Machine-learning estimates, not calculations

{"compound": "3C-carborundum", "space_group": "F-43m", "system": "Au diffusing interstitially, -1 charge state", "method": "estimated DFT (r2SCAN)", "migration barrier [eV]": 1.76}
{"compound": "monoclinic hafnium(IV) oxide", "space_group": "P2_1/c", "system": "As substitutional on Hf paired with a N substitutional on O", "method": "surrogate hybrid DFT (HSE06)", "binding energy (positive if they attract) (As_Hf(+1) + N_O(-1) → As_Hf–N_O(0)) [eV]": 1.21}
{"compound": "alpha-quartz silicon(IV) oxide", "space_group": "P3_221", "system": "F substitutional on O paired with a Zn substitutional on Si", "method": "ML-predicted hybrid DFT (HSE06)", "binding energy (positive if they attract) (between neutral defects) [eV]": 6.48}
{"compound": "monoclinic zirconium(IV) oxide", "space_group": "P2_1/c", "system": "Si substitutional on Zr paired with a W substitutional on Zr", "method": "ML-predicted hybrid DFT (HSE06)", "remark": "shallow levels aren't counted", "transition level below conduction band (+2/+1) [eV]": 1.97}
{"compound": "beta-gallium sesquioxide", "space_group": "C2/m", "system": "Ge substitutional on Ga paired with a Re substitutional on Ga", "method": "surrogate hybrid DFT (HSE06)", "remark": "shallow levels aren't counted", "transition level above valence band (+2/+1) [eV]": 3.25}